Machine-learning estimates, not calculations

Within ML-estimated HSE06, the P_Hf-Ti_Hf pair in o-HfO2 [Pca21] (remark: shallow levels aren't counted) is found to have a 0/-2 charge-state transition energy above the VBM of 4.33 eV.

Zn interstitial [+2] in ZrO2 (monoclinic) was studied in estimated r2SCAN, where its energy barrier for diffusion (excluding formation) equals 2.22 eV.